To the reader: each result here is what a machine-learned model estimates the named functional would give, not a calculation or measurement. Some random noise has been added.

Property: total complex binding energy (summed formation energies of the neutral constituents minus that of the neutral cluster); system: a vacancy decorated with three Sn on adjacent substitutional sites in diamond-cubic Ge; estimated HSE06 value: 1.71 eV.
Question: For a defect pair of a vanadium interstitial and an O substitutional on As in cubic gallium arsenide, what is the binding energy (positive if they attract) (between neutral defects) in estimated HSE06? Answer: 1.7 eV.
Entry for Ni_i-Na_i in c-BN: estimated HSE06 binding energy for neutral pair from neutral constituents (isolated defects minus complex) = 3.5 eV.
The Eb (neutral defects, > 0 is attractive) that estimated HSE06 assigns to Ni on Ge's site next to O on Ge's site in diamond-cubic Ge (Fd-3m) is 1.5 eV.
Estimated r2SCAN+rVV10 predicts the relaxed interfacial work of separation for the Mg(0001)/baddeleyite-structured HfO₂(1̄11) junction incorporating oxygen at a coverage of 0.80 ML (remark: this method failed a lab check: a work of adhesion's change between two substrates) to be 2.32 J/m^2.
In the case of the Al-Sb pair (Al_Ge–Sb_O) in rutile GeO2 (P4_2/mnm), the complex binding energy (neutral defects, energy released on pairing) from estimated HSE06 is about 1.4 eV.
The estimated HSE06 result for the trapping energy (energy released when the neutral cluster binds one more neutral interstitial) of nitrogen at an interstitial site attached to a vacancy decorated with one Sn on adjacent substitutional sites in α-Ge is about 3.0 eV.
Turning to an interstitial aluminum atom at the boundary between Si(111) and a film of Pt (remark: an idealized interface), the estimated r2SCAN dopant segregation energy amounts to about -3.56 eV.
Evaluating the interfacial work of separation for the Pt(111)/Nb₂O₅(111) interface after the addition of carbon at 4.0 atoms per nm² (remark: not checked against measurements) with estimated r2SCAN gives 0.54 J/m^2.
With estimated HSE06, the complex binding energy (positive means attraction) for neutral pair from neutral constituents for fluorine at an interstitial site complexed with lithium at an interstitial site in Ge (germanium) is 1.14 eV.
Question: For the vacancy-centred BZn2V cluster in Si, what is the total neutral-cluster binding energy in estimated HSE06? Answer: about 4.01 eV.
Estimated r2SCAN segregation energy (negative when the best interface site is more stable than a site inside the semiconductor) for one tungsten atom in an interstitial position sitting between the a-Sc₂O₃ film and the Si₃Ge(001) surface (remark: an idealized interface; a learned potential made the glass): about -0.5 eV.
Based on estimated r2SCAN, the energy of segregation (dopant at the optimal interface site minus dopant in the semiconductor) for one titanium atom in an interstitial position at the interface that Ge(001) forms with Bi (remark: an idealized interface) is estimated at -0.82 eV.
For the binding energy Eb for neutral defects (positive if bound) for a Ti–Cl defect pair (Ti_Ge–Cl_i) in α-Ge, the estimated HSE06 value is about 1.17 eV.
